amorphous SiO2/HfO2 with an oxide layer of 50% Nd and 50% Y / ML-r2SCAN (remark: a learned potential made the glass; this method failed a lab check; the HfO2 is largely crystalline) / ΔV_th -0.50 V
IrTe2/BiOBr monolayer / ML-r2SCAN+rVV10 / unrelaxed W_sep 0.2 J m⁻²
SmPdGa [Pnma, No. 62], (0 1 0)-oriented surface / an ML model of the study of adsorption in HSE06+D4 (starting from r2SCAN's structures) / adsorption energy of hydrogen from HSE06 with the D4 dispersion correction -0.8 eV
Hg0.125Zn0.4375Cd0.4375S0.4375Te0.5625/InP on Zn0.125Cd0.875Te(001) / ML-HSE06 + SOC (remark: this method failed a lab check) / valence band offset E_v(Hg0.125Zn0.4375Cd0.4375S0.4375Te0.5625) − E_v(InP) -0.1 eV